ML estimates for real and hypothetical materials:

ML-DFT (r2SCAN) run on TbFeTi2 [Cmcm], (170) surface finished: electron work function = 3.07 eV
ML-r2SCAN+rVV10 with HSE06 band edges run on GaSe(0001) [P6_3/mmc] covered by cubic ZrO2(111) finished: barrier height for holes going from ZrO2 to GaSe = -2.26 eV
ML-r2SCAN with HSE06 band edges run on BaO4RbU [#107], La substituting for Ba (remark: further charges may be stable) finished: transition level ε(+1/0) measured from the VBM = 2.99 eV
ML-DFT (r2SCAN) run on Nb3Se6Si [#193], Si and Nb on each other's sites, charge: 0 finished: close anti-site pair energy = 2.85 eV
ML-HSE06+SOC run on In0.125Al0.5625Ga0.3125Sb/In0.1875Al0.625Ga0.1875As0.1875Sb0.8125 interface, strained to GaSb (001) (remark: this method failed a lab check) finished: barrier height for holes going from In0.125Al0.5625Ga0.3125Sb to In0.1875Al0.625Ga0.1875As0.1875Sb0.8125 = 0.16 eV
ML-r2SCAN+rVV10 with HSE06 band edges run on film of hexagonal C(0001) on trigonal BaMg2Sb2(0001) (remark: this method failed a lab check) finished: Schottky barrier Φn = 1.19 eV
ML-DFT (r2SCAN) run on Au5F21Y2 [#2] finished: ΔHf = -2.13 eV atom⁻¹
ML-r2SCAN+rVV10 with HSE06 band edges run on Se8Sn2Zr3 [#12], H interstitial defect, under the most favorable growth conditions for the defect (remark: further charges may be stable) finished: formation energy ΔEf with the Fermi level at the center of the bandgap = 1.12 eV